Approximate values: calculated results with some random noise added.

For the hole barrier of MnTc on top of a-ZrO2 (remark: a learned potential made the glass; doubtful), approximate r2SCAN with HSE06 band edges yields 3.52 eV.
We report the approximate r2SCAN shift of the band offsets (Si0.5Ge0.5 less Si) for Sn_Ge or Sn_Si at the Si0.5Ge0.5/Si(001) interface (0.84 x 10^14 cm^-2) (remark: the alloy is an ordered stand-in) as about 0.01 eV.
Here the segregation energy (from the interior of In0.5Al0.5P) for the Se-on-P substitutional defect at the interface of In0.5Al0.5P on (001)-oriented In0.5Ga0.5P (1.55 x 10^14 cm^-2) is given by approximate r2SCAN as about -0.04 eV.
Approximate HSE06 energy relative to the main interface site (in place of Ga, in the interior of GaAs) for the Mn-on-Ga or Mn-on-In substitutional defect at the interface of In0.5Ga0.5P on (001) GaAs (1.56 x 10^14 cm^-2): 0.20 eV.
The short answer is that the approximate HSE06 binding energy (positive if they attract) (Fermi level at mid-gap) for the H–P complex (H(i)–P(Ge)) in alpha-quartz germanium dioxide is about -1.14 eV.
Approximate HSE06 transition level below conduction band (+1/0) for the Zr–W complex (Zr(Hf)–W(Hf)) in m-hafnium oxide: 2.3 eV.
Estimated binding energy (positive if they attract) (N_O(+1) + Zn_Al(-1) → N_O–Zn_Al(0)) for N on O's site next to Zn on Al's site in α-Al2O3 (R-3c) (approximate PBE0): about 0.98 eV.
The transition level above valence band (0/-2) obtained with approximate HSE06 for the vacancy–S complex (V(N)–S(N)) in boron nitride (F-43m, cubic) (remark: S_N–v_N(0) can rearrange into a lower defect; S_N–v_N(-2) can rearrange into a lower defect; S_N–v_N(-2) has rearranged away from the named sites; S_N–v_N can rearrange into a lower defect) is about 5.05 eV.
Density functional theory with approximate r2SCAN+rVV10 with HSE06 band edges puts the valence offset (film less substrate) for a Ge(110) (Fd-3m)/InSb(110) (F-43m) junction at about 0.42 eV.
With the approximate r2SCAN with HSE06 band edges functional, the hole barrier for YAs on 3C-SiC(110) (remark: this method failed its lab check) works out to 2.01 eV.
Within approximate HSE06, the binding energy (positive if they attract) (Fermi level at the conduction band's bottom) for the vacancy–Si complex (V(Ga)–Si(Ga)) in zinc-blende gallium phosphide (F-43m, cubic) (remark: Si_Ga–v_Ga can rearrange into a lower defect; v_Ga can rearrange into a lower defect) comes to 1.18 eV.
The predicted valence offset (film less substrate) for a Sb2Se3(101) (Pnma)/Ba2ZrO4(001) (I4/mmm) junction, using approximate r2SCAN+rVV10 with HSE06 band edges, is 0.20 eV.
The lowest energy found relative to the nearest pair (charge 0, 4.52 Å apart) that approximate r2SCAN assigns to the Sn–Ge complex (Sn(Si)–Ge(Si)) in c-silicon is 0.00 eV.
System: migration of the S(Si)–V(Si) pair in silicon carbide (F-43m, cubic, 3C, q=0, unpaired electrons: 2); functional: approximate HSE06; migration barrier (in all three dimensions): 5.2 eV.
Approximate HSE06 | interstitial Ge diffusion in gallium arsenide (F-43m, cubic, zinc-blende, q=0) | migration barrier (in all three dimensions) | about 0.60 eV
Q: What is the approximate HSE06 metastable transition level below conduction band (+5/+4) for the S–Li complex (S(O)–Li(Zn)) in wurtzite zinc oxide (P6_3mc, hexagonal) (remark: Li_Zn–S_O(+5) can rearrange into a lower defect; Li_Zn–S_O(+5) may not be converged)? A: 2.0 eV.
